These calculated values have been blurred a little, so none is exact.

Using approximate DFT-r2SCAN, we find that the migration barrier (along [0 0 1]) for boron interstitial migration in rutile tin dioxide (triply positive) is about 0.6 eV.
Modelling Pca21 ZrO2(100) on I4/mmm Ba2HfS4(001) with approximate r2SCAN+rVV10, one finds that the work of separation is about 0.64 J/m².
Evaluating the partition energy (inside Ge less inside Si0.25Ge0.75) for Te_Ge or Te_Si at the Ge/Si0.25Ge0.75(001) heterointerface (1.59×10¹⁴ per cm²) (remark: the alloy is an ordered stand-in) with approximate DFT-r2SCAN gives about 0.0 eV.
Here the solute-vacancy binding energy (positive if they attract) for V_Ta-mediated Ag_Ta diffusion in bcc tantalum is given by approximate DFT-r2SCAN as 0.2 eV.
The approximate DFT-r2SCAN migration barrier (within the (0 0 1) plane) for V_Al-mediated Sn_Al diffusion in corundum alumina (doubly negative) (remark: 1 of the search's elastic bands or relaxations gave no result, which could hide a lower path) is about 2.26 eV.
The entry for the In0.25Ga0.75As/GaAs(001) heterojunction with an interfacial Cu interstitial (1.56×10¹⁴ per cm²) records the approximate DFT-r2SCAN segregation energy (from the interior of In0.25Ga0.75As) as 0.17 eV.
In the approximate r2SCAN (Ansatz, on a learned potential's structure, mesh ang: 32) description of a Σ19(116) grain boundary in Rh with H in hole 1 and S in hole 3 and H for its roomy atom and P for its tight atom, the segregation energy per defect is about -0.63 eV.
With approximate DFT-r2SCAN, the segregation energy (from the interior of Al0.25Ga0.75As) for B in place of Al or Ga at the interface of Al0.25Ga0.75As on GaAs(001) (1.56×10¹⁴ per cm²) is 0.00 eV.
Next is a pair made of a phosphorus dopant on a silicon site and a silicon vacancy in hafnium silicate (I41/amd, #141) (remark: P_Si–v_Si can rearrange into a lower defect; v_Si can rearrange into a lower defect), where approximate DFT-HSE06 puts the binding energy (positive if they attract) (P_Si(+1) + v_Si(-1) → P_Si–v_Si(0)) at about 0.5 eV.
The entry for a pair made of a silicon antisite on the nitrogen site and an interstitial oxygen atom in β-silicon nitride (P63/m, #176) (remark: Si_N–O_i can rearrange into a lower defect) records the approximate DFT-HSE06 metastable transition level below conduction band (-1/-2) as 0.24 eV.
Within approximate DFT-HSE06, the binding energy (positive if they attract) (between neutral defects) for a pair made of a magnesium dopant on a gallium site and an oxygen vacancy in beta-gallium oxide (C2/m, #12) comes to 2.7 eV.
The short answer is that the approximate PBE0 transition level above valence band (+1/0) for a pair made of an aluminum dopant on a zirconium site and a fluorine dopant on an oxygen site in ordered Hf0.5Zr0.5O2 (Pc, #7, an ordered alloy) is 1.2 eV.
The predicted segregation energy (from the interior of Si) for substitutional C on Ge or Si sites at the Si0.5Ge0.5/Si(001) interface (1.69×10¹⁴ per cm²) (remark: the alloy is an ordered stand-in), using approximate DFT-HSE06, is -0.05 eV.
